Estimates, from a fitted model

Columns: ML-estimated energy gap [eV]; ML-estimated bulk modulus B [GPa]; ML-estimated maximum zone-centre phonon frequency [cm⁻¹]
K4Rb3Zn6In3Se14, 2.55 26 264
Li2Cd2S3, 2.83 47 381
TlNaSe2, 1.52 25 212
La1.76Y0.24Zr2O7, 5.00 170 757
Li2Ca0.25Eu0.75GeS4, 2.54 45 455
In0.19Ga0.81P, 2.25 80 378
RbPbAuS3, 1.69 22 363
CsSn0.9Ge0.1Br3, 1.81 17 128